Surrogate-model predictions

Task: estimate the ML-predicted r²SCAN+rVV10 result for the tetragonal Ni2B(101)/PbFCl-type NdOCl(001) interface (remark: this method failed a lab check: work of separation).
Answer: interface separation energy 0.58 J/m2

Q: What does ML-predicted r²SCAN+rVV10 give for the hexagonal Ti2GaC(0001)/tetragonal CaHCl(001) interface (remark: this method failed a lab check: work of separation)?
A: The interface separation energy is 0.84 J/m2.

Q: What does ML-predicted r²SCAN+rVV10 give for the rhombohedral ZnGeO3(0001)/rhombohedral RbLaS2(0001) interface?
A: The interface separation energy is 0.37 J/m2.

Q: What does ML-predicted r²SCAN+rVV10 give for the orthorhombic LaOS(201)/hexagonal MoTe2(0001) interface?
A: The interface separation energy is 0.35 J/m2.

Task: estimate the ML-predicted r²SCAN+rVV10 result for P6/mmm HfB2(0001) on P63/mmc Re(10-10).
Answer: interface separation energy 5.41 J/m2

Task: estimate the ML-predicted r²SCAN+rVV10 result for the cubic KZnF3(100)/orthorhombic Ca2Si(001) interface.
Answer: interface separation energy 1.76 J/m2

Task: estimate the ML-predicted r²SCAN+rVV10 result for P63/mmc Hf(10-10) on P42/mnm MnF2(110) (remark: this method failed a lab check: work of separation).
Answer: interface separation energy 2.67 J/m2

Q: What does ML-predicted r²SCAN+rVV10 give for the CsCl-type NdZn(111)/tetragonal Y2BiO2(103) interface?
A: The interface separation energy is 1.55 J/m2.